Compound; Symmetry; Case; Method; Remark; Result
zirconium rhenium arsenide (Zr2ReAs6); No. 191; (10-13) slab; ML-r2SCAN; -; specific surface energy 0.86 J m-2
zinc manganese selenide (Zn3MnSe4); No. 121; -; ML-G0W0 with spin-orbit coupling; -; predicted energy band gap 2.62 eV
monolayer arsenene on Pt(100); -; -; ML-r2SCAN+rVV10; -; unrelaxed W_sep 2.29 J m-2
Cs2GeNa2Pt2Se7; No. 44; -; ML-r2SCAN+rVV10; -; predicted energy band gap 1.30 eV
MgBr2 (0001)/trigonal GeO2 (01-11) heterointerface, lattice match 4; -; -; ML-r2SCAN+rVV10 with HSE06 band edges; -; band offset VBM(MgBr2) − VBM(GeO2) 1.81 eV
sodium zinc selenide (Na2ZnSe2); No. 72; Vac_Zn^0, in the zinc-rich limit; ML-r2SCAN; -; defect formation enthalpy ΔHf 2.92 eV
Ag2CdO4Si; No. 31; Vac_Cd, under the most favorable growth conditions for the defect; ML-r2SCAN with HSE06 band edges; further charges may be stable; formation energy ΔEf with the Fermi level at the center of the bandgap 2.45 eV
Ho on 6H-SiC(0001); -; -; ML-r2SCAN; -; areal energy density of the interface 0.69 J m-2
CoOSrTe; No. 129; -; ML-r2SCAN; -; electron effective mass m* 5.5 m₀
a-In2Sr2O5/single-layer WS2 heterojunction; -; -; ML-r2SCAN with hybrid band edges; "a learned potential made the glass; this method failed a lab check"; conduction-band offset ΔEc (In2Sr2O5 relative to WS2) 1.24 eV
CCs4I3; No. 65; -; ML-r2SCAN; without LO-TO splitting; highest optical phonon frequency at Γ 652 1/cm
AgLi7O21Sb8Se3; No. 8; Vac_O, under the most favorable growth conditions for the defect; ML-r2SCAN with HSE06 band edges; further charges may be stable; formation energy ΔEf with the Fermi level at the center of the bandgap 1.50 eV
NaTaO3 (120) with a Bi (0001) overlayer; -; -; ML-r2SCAN+rVV10; this method failed a lab check; separation work 0.23 J m-2
amorphous Ge51Y49 oxide; -; -; ML-HSE06; a learned potential made the glass; predicted band gap (tail states included) 4.90 eV
(010) Ag3S2Se2V surface; No. 35; from the bulk band edges; ML-r2SCAN+rVV10; -; ionization potential 5.28 eV
a-As53Se31Sb16; -; -; ML-r2SCAN+D3; a learned potential made the glass; predicted bandgap without tail states 1.32 eV